Estimates, from a fitted model

# ML-estimated fundamental gap [eV]; ML-estimated Debye temperature Θ_D [K]; ML-estimated polycrystalline shear modulus [GPa]
LiMnC3N3O = 3.6 320 15
NdBiSe2O = 0.73 200 29
Ho2Zr0.03Sn1.97O7 = 4.9 500 100
Cs1.9Rb0.1Sn3Sb2S10 = 2.3 190 13
Zn0.65Mg0.35WO4 = 3.9 390 57
Cs2KBi0.95Sb0.05Cl6 = 3.2 160 9
Cu2ZnSn0.47Si0.53Se4 (I-4, #82) = 1.4 260 27
Sr3Ge(SbS4)2 = 1.9 250 20
LiBeVO4 (Pnma) = 3.3 580 44
Be2PdO4 (R-3) = 2.2 660 90
K2Re3I3S4 = 1.8 130 9
Al0.01Ga0.99As0.98P0.02 = 1.4 340 46
HgBr1.2I0.8 = 3.0 94 5.9
Mg11Ta6O26 = 5.2 530 80
Al2Be3Ge6O18 = 6.5 600 63
Ga0.93Sb1.07Te0.3 = 0.52 230 28